ML estimates for materials that may not exist.

Compound & Symmetry & System & Functional & Remark & Result \\
\hline
CuYSeS & C2/m & - & ML-r2SCAN & without LO-TO splitting & highest zone-center phonon 302 cm-1 \\
Al1 P15 Y16 & No. 229 & - & ML-PBEsol & - & shear modulus 58 GPa \\
Sc2PdAu & Fm-3m & - & ML-r2SCAN & - & bulk modulus 120 GPa \\
Br3 Cs1 K1 & No. 225 & (111) slab & ML-r2SCAN & - & surface energy 0.11 J/m2 \\
Ca2 F27 Ga2 Na5 Rb9 & No. 87 & - & ML-r2SCAN & - & estimated band gap 0.00 eV \\
Ga2 Si1 W1 & No. 86 & - & ML-r2SCAN & - & shear modulus 89 GPa \\
Ca0.5Pb0.5Zr0.5Hf0.5O3/YLuO3 on Ba0.5Ca0.5HfO3(001) & - & - & an ML model of a dielectric-dependent hybrid + spin-orbit coupling & this method failed a lab check & hole barrier from the first layer into the second 0.50 eV \\
HfP2S7 & Fddd & at 300 K & ML-r2SCAN+rVV10 & - & isotopically pure lattice thermal conductivity 2.00 W/(m K) \\
In4 P1 Te4 & No. 55 & - & ML-r2SCAN+rVV10 & - & shear modulus 13.7 GPa \\
La1 Y8 & No. 139 & - & ML-r2SCAN & - & formation energy 0.07 eV/atom \\
glassy Zr$_{0.33}$La$_{0.29}$Si$_{0.19}$Ba$_{0.19}$O$_{1.665}$ & - & - & ML-r2SCAN & a learned potential made the glass & static dielectric constant 17.7 \\
Nb2 Pd9 Sc1 & No. 123 & - & ML-r2SCAN & - & formation energy -0.51 eV/atom \\
ordered Zr$_{1.5}$Ti$_{2.5}$Ni$_2$Sb$_4$CN & No. 160 & - & ML-r2SCAN & - & bulk modulus 112 GPa \\
glassy Y$_{0.59}$K$_{0.25}$P$_{0.16}$O$_{1.41}$ & - & - & ML-r2SCAN+rVV10 & a learned potential made the glass & Young's modulus 68 GPa \\
Ce1 F6 Sr1 Te1 Zn1 & No. 216 & - & ML-r2SCAN & - & formation energy -3.30 eV/atom \\
monolayer SnS on HfTe2 & - & - & ML-r2SCAN+rVV10 & - & unrelaxed work of separation 0.30 J/m² \\